Compound	Space group	Case	Method	Remark	Result
Sr2GaBiP (10-11) surface	No. 187	-	ML-r2SCAN+rVV10	-	electron work function 3.1 eV
LaYTiO5	No. 14	-	ML-HSE06 hybrid DFT	-	predicted energy band gap 4.8 eV
FrBaMgAs2	No. 111	-	ML-HSE06 hybrid DFT	-	predicted energy band gap 0.0 eV
Cd8S7Se (110) surface	No. 216	from the bulk band edges	ML-HSE06 hybrid DFT	-	ionization energy 6.6 eV
NaRh2O4	No. 59	-	ML-r2SCAN meta-GGA	-	predicted energy band gap 0.0 eV
HfS2 monolayer contacted by Nb(100)	-	-	ML-r2SCAN+rVV10 with HSE06 band edges	this method failed a lab check	Schottky barrier height for electrons 0.5 eV
Si(100)/CuAl interface, with interfacial Mg	-	-	ML-r2SCAN meta-GGA	-	areal energy density of the interface 1.1 J/m2
Au2Zn2Sn	No. 139	-	ML-r2SCAN meta-GGA	-	ΔEf -0.1 eV atom⁻¹
ThMg5Zn7	Fd-3m	-	ML-r2SCAN meta-GGA	-	predicted energy band gap 0.0 eV
P42/mnm GeO2(100) on P-3m1 SrMg2Sb2(0001)	-	-	ML-r2SCAN+rVV10 with HSE06 band edges	-	VBO (GeO2 − SrMg2Sb2) -3.8 eV
Hf3Zr9GeRuW	No. 25	-	ML-r2SCAN meta-GGA	-	predicted energy band gap 0.0 eV
Fm-3m Na2S(111) on P-3m1 SrI2(0001)	-	-	ML-r2SCAN+rVV10	this method failed a lab check	work of separation per unit area 0.2 J/m2
monolayer BiOBr on Ti(0001)	-	-	ML-r2SCAN+rVV10 with HSE06 band edges	this method failed a lab check	Schottky barrier height for electrons -0.3 eV
Al0.25Ga0.75N/In0.0625Ga0.9375N on GaN(10−10)	-	-	ML-HSE06 with spin–orbit coupling	this method failed a lab check	CBO (In0.0625Ga0.9375N − Al0.25Ga0.75N) -0.4 eV
Sb(0001) bonded to Hf-terminated SrHfO3(101)	-	-	ML-r2SCAN+rVV10	this method failed a lab check	interface separation energy 0.4 J/m2
hexagonal Zr(0001)/monoclinic Nb2O5(100) Schottky contact	-	-	ML-r2SCAN+rVV10 with HSE06 band edges	this method failed a lab check	Schottky barrier height for electrons 0.3 eV
Y2Te2S	No. 63	-	ML-r2SCAN meta-GGA	-	predicted energy band gap 0.5 eV
LaAs (001) surface	No. 225	-	ML-r2SCAN meta-GGA	-	surface energy 0.7 J/m2
Ga2Pt	No. 194	-	ML-r2SCAN+rVV10	-	ΔEf -0.5 eV atom⁻¹
Ca6Cr2O	No. 225	O diffusing interstitially, path: the easiest	ML-r2SCAN on a learned potential's paths	-	activation energy for migration 1.2 eV
CsRb2V3Pb3O12	No. 146	-	ML-r2SCAN meta-GGA	-	predicted energy band gap 3.6 eV
rhombohedral Bi(0001)/AlFeSe2(110) (I-42d)	-	-	ML-r2SCAN+rVV10	this method failed a lab check	work of separation per unit area 0.3 J/m2
In0.8125Al0.125Ga0.0625P/In0.75Al0.25As0.6875P0.3125 on InP(110)	-	-	ML-HSE06 with spin–orbit coupling	this method failed a lab check	CBO (In0.75Al0.25As0.6875P0.3125 − In0.8125Al0.125Ga0.0625P) -0.1 eV
SrS	No. 225	S vacancy (VS)	ML-DD-RSH-CAM	further charges may be stable	(+/0) defect level above the top of the valence band 3.4 eV